Values estimated by a neural network for known or invented materials:

We ran an ML model of a dielectric-dependent hybrid + spin-orbit coupling on the β-Al$_{0.25}$In$_{0.25}$Ga$_{1.5}$O$_3$–β-Ga$_{1.25}$Al$_{0.75}$O$_3$ heterointerface, coherently strained to (010)-oriented β-Al$_{0.25}$Ga$_{1.75}$O$_3$ (remark: this method failed a lab check) and found that its electron barrier from the first layer into the second is 0.81 eV. When the ReB$_3$O$_8$(100) surface (space group No. 38) (from the bulk band edges) is calculated with ML-r2SCAN, the ionization energy is 8.40 eV. We ran ML-r2SCAN+rVV10 on the trigonal lanthanum oxide (0001)/calcium sulfide (100) interface (remark: this method failed a lab check) and found that its work of separation is 0.77 J/m². We ran ML-r2SCAN on NaCa4Cu3S6 (space group Pm) and found that its shear modulus is 36.3 GPa. When CuAlO(PO$_4$) (space group No. 62) is calculated with ML-r2SCAN+U and HSE06, the electronic permittivity is 2.89. When ScIrCo$_4$Al$_2$ (space group No. 141) is calculated with ML-r2SCAN, the bulk modulus is 175 GPa. When the (001) surface of CsScSb2O5 (space group Pnma) is calculated with ML-r2SCAN, the ionization energy is 4.75 eV. When Ba2UTe2S2 (space group I4/mmm) is calculated with ML-HSE06, the predicted band gap is 1.50 eV. When Fe$_2$Cu$_5$Al (space group No. 55) is calculated with ML-r2SCAN, the predicted band gap is 0.00 eV. We ran ML-r2SCAN with HSE06 band edges on Mg on Tb's site in Tb3CuSiSe7 (space group P63) (in the growth that favours it most) (remark: further charges may be stable) and found that its formation energy with Fermi level in mid gap is 0.48 eV. When N interstitial migration in LiN$_3$ (space group No. 205) (path: the easiest) is calculated with ML-HSE06 on a learned potential's paths, the migration barrier is 0.38 eV. When substitutional Sb on the Te site in Ag$_3$TaTe$_4$ (space group No. 215) is calculated with ML-r2SCAN+rVV10 with HSE06 band edges (remark: further charges may be stable), the transition level above valence band (+1/0) is 0.02 eV. We ran ML-r2SCAN, quasi-harmonic to first order on Ba$_5$Cu$_6$ (space group No. 164) and found that its mean linear thermal expansion at 300 K by r2SCAN is 18.6 10⁻⁶/K. We ran ML-r2SCAN on the interchange of one Sc atom and one Sb atom in ScRh$_2$Sb (space group No. 123) (charge: 0) and found that its energy to exchange two nearby atoms is 0.82 eV. We ran ML-r2SCAN+rVV10 with HSE06 band edges on P4/mmm FeNi(100) on I-42d ZnSnSb2(110) (remark: this method failed a lab check) and found that its electron barrier is 0.24 eV. We ran ML-r2SCAN+rVV10 on Sr3LaP3 (space group Pnma) (at 300 K) and found that its isotopically pure lattice thermal conductivity is 1.73 W/(m K).